Calculated results with some random noise added

| Formula | System | Functional | Remark | (0/−3) level relative to the valence band maximum [eV] |
|---|---|---|---|---|
| InP | Cd–vacancy defect pair (CdIn–VIn) | approximate HSE06 | Cd_In–v_In(0) can rearrange into a lower defect; the host may rearrange around Cd_In–v_In(0); Cd_In–v_In can rearrange into a lower defect | 1.26 |